Estimated by a model fitted to DFT

surrogate r2SCAN+rVV10 predicts that BaNbO3(110)/Ag(110) has a work of separation of 1.19 J/m². surrogate r2SCAN+rVV10 gives SrPd5(0001)/IrGe(001) a work of separation of 3.45 J/m². surrogate r2SCAN+rVV10 gives ThNi2(10-10)/orthorhombic CaSnO3(001) (remark: this method failed a lab check: work of separation) a work of separation of 3.33 J/m². surrogate r2SCAN+rVV10 predicts that YB2(10-11)/BaMoO3(110) has a work of separation of 1.91 J/m². surrogate r2SCAN+rVV10 gives TiAl(101) on Ta-ended Ta2N(10−11) (ε-Fe2N structure) (remark: this method has passed no lab check, and failed one on pairs that react) a work of separation of 4.15 J/m². surrogate r2SCAN+rVV10 predicts that Mg3Sb2(0001)/Fe3Al2Si3(001) has a work of separation of 2.05 J/m². surrogate r2SCAN+rVV10 gives ThIr5(0001)/CuAu(001) a work of separation of 4.35 J/m². surrogate r2SCAN+rVV10 predicts that NbGa3(112)/TlAgTe(100) (remark: this method failed a lab check: work of separation) has a work of separation of 0.92 J/m². surrogate r2SCAN+rVV10 predicts that PbS(111)/SbI3(0001) has a work of separation of 0.26 J/m². surrogate r2SCAN+rVV10 gives HfN(100)/Cu15Si4(100) a work of separation of 2.48 J/m². surrogate r2SCAN+rVV10 predicts that CoSi2(111)/BP(100) (remark: this method failed a lab check: work of separation) has a work of separation of 2.54 J/m². surrogate r2SCAN+rVV10 predicts that the interface between Al(001) and Al-terminated Ti3AlC2(0001) (312 MAX structure) (remark: this method has passed no lab check, and failed one on pairs that react) has a work of separation of 2.26 J/m². surrogate r2SCAN+rVV10 gives Rb2Se3(110)/NaLuS2(10-14) a work of separation of 0.39 J/m². surrogate r2SCAN+rVV10 predicts that P42/mnm V8N(100) on P42/mnm CoGa3(001) has a work of separation of 3.94 J/m². surrogate r2SCAN+rVV10 predicts that Mo3B2(100)/Ra(110) has a work of separation of 1.75 J/m². surrogate r2SCAN+rVV10 gives Ag(110)/PtP2(110) (remark: this method failed a lab check: work of separation) a work of separation of 2.17 J/m². surrogate r2SCAN+rVV10 gives Al(110)/CuInTe2(001) (remark: this method failed a lab check: work of separation) a work of separation of 0.96 J/m². surrogate r2SCAN+rVV10 gives Fm-3m Ca(100) on R-3m PdCoO2(01-15) a work of separation of 3.05 J/m². surrogate r2SCAN+rVV10 gives NbTe4(111)/BaCu2S2(001) (remark: this method failed a lab check: work of separation) a work of separation of 0.89 J/m². surrogate r2SCAN+rVV10 predicts that the interface between In(101) and CoSi(110) (FeSi structure) (remark: this method has passed no lab check, and failed one on pairs that react) has a work of separation of 1.6 J/m². surrogate r2SCAN+rVV10 predicts that the interface between Ag(111) and LaB6(111) (calcium hexaboride structure) (remark: this method has passed no lab check, and failed one on pairs that react) has a work of separation of 1.32 J/m². surrogate r2SCAN+rVV10 predicts that tetragonal MoO2(100)/Cu2SnTe3(101) has a work of separation of 0.55 J/m². surrogate r2SCAN+rVV10 gives the interface between Mo(110) and MoN(0001) (δ-MoN structure) (remark: this method has passed no lab check, and failed one on pairs that react) a work of separation of 4.9 J/m². surrogate r2SCAN+rVV10 predicts that Th(100)/BaHCl(001) (remark: this method failed a lab check: work of separation) has a work of separation of 0.46 J/m². surrogate r2SCAN+rVV10 gives hexagonal Co(10-11)/LaNi2(110) a work of separation of 3.3 J/m². surrogate r2SCAN+rVV10 predicts that the interface between Sc(0001) and Ta2C(0001) (anti-CdI2 structure) (remark: this method has passed no lab check, and failed one on pairs that react) has a work of separation of 4.12 J/m². surrogate r2SCAN+rVV10 predicts that the interface between Tl(0001) and Li3PO4(010) (lithiophosphate structure) (remark: this method failed a lab check: a work of adhesion's change between two substrates) has a work of separation of 0.36 J/m². surrogate r2SCAN+rVV10 predicts that the interface between Bi(0001) and BaO(110) (rock salt structure) (remark: this method failed a lab check: a work of adhesion's change between two substrates) has a work of separation of 0.64 J/m². surrogate r2SCAN+rVV10 predicts that Nb4N5(001)/RuO2(100) has a work of separation of 3.08 J/m². surrogate r2SCAN+rVV10 gives the interface between Tl(0001) and TaB(101) (CrB structure) (remark: this method has passed no lab check, and failed one on pairs that react) a work of separation of 1.76 J/m². surrogate r2SCAN+rVV10 gives P63/mmc Nd(0001) on P21/c TlAsS2(001) (remark: this method failed a lab check: work of separation) a work of separation of 2.26 J/m². surrogate r2SCAN+rVV10 gives NiGe(001)/Pt(111) a work of separation of 3.55 J/m².